ZrO2 with an AuW metal gate, with 2 interfacial O atoms per nm²; ML-DFT (r2SCAN) (remark: a learned potential made the glass; this method failed a lab check); effective work function: 4.6 eV
Hf2Sb3Te (Cm); ML-r²SCAN+rVV10; E_f: -0.6 eV atom⁻¹
K2VMo7S16 (potassium vanadium molybdenum sulfide) (No. 1); ML-DFT (r2SCAN); effective hole mass: 4 m0
amorphous 61.5SiO2·23.1Y2O3·10.3TiO2·5.1Sc2O3; ML-hybrid DFT (HSE06) (remark: a learned potential made the glass); predicted gap with tail states: 4.8 eV
amorphous As30Ge22Al11Te37; ML-r²SCAN+D3 (remark: a learned potential made the glass); energy of formation per atom: 0.0 eV atom⁻¹
TiFeP4 (P21/c), (100) surface; ML-DFT (r2SCAN); E_surf: 1.4 J/m²
interface of β-Al0.75In0.25GaO3 with β-Al1.5In0.5O3 on β-Al0.25Ga1.75O3(010); an ML model of a dielectric-dependent hybrid with spin–orbit coupling (remark: this method failed a lab check); barrier height for electrons going from β-Al0.75In0.25GaO3 to β-Al1.5In0.5O3: 0.3 eV
ML MoTe2 in contact with In(101); ML-r²SCAN+rVV10 with HSE06 band edges (remark: this method failed a lab check); electron barrier height: 0.4 eV
interface of InAs0.8125P0.1875 with In0.4375Ga0.5625As on GaAs(001); ML-HSE06 with spin–orbit coupling (remark: this method failed a lab check); barrier height for holes going from InAs0.8125P0.1875 to In0.4375Ga0.5625As: 0.1 eV
Nb2Mo5 (R-3m); ML-DFT (r2SCAN); K_0: 245 GPa
intermetallic Cr10InMo2Pd3 (No. 51), Pd interstitial migration, path: the easiest; ML-r²SCAN on a learned potential's paths; activation barrier for hopping: 0.5 eV
copper (No. 139), isolated Ir solute atom; ML-DFT (r2SCAN); solution enthalpy referenced to the pure solute element: 0.4 eV
In2TeS4 (No. 52); ML-DFT (r2SCAN); E_f: -0.5 eV atom⁻¹
amorphous 81.8Nb2O5·9.1SiO2·9.1TiO2; ML-r²SCAN+rVV10 (remark: a learned potential made the glass); density: 4.0 g/cm³
La3InTe5 (lanthanum indium telluride) (No. 63); ML-r²SCAN+rVV10; E_f: -1.5 eV atom⁻¹
BeBCN3 (No. 176); ML-DFT (r2SCAN); K_0: 129 GPa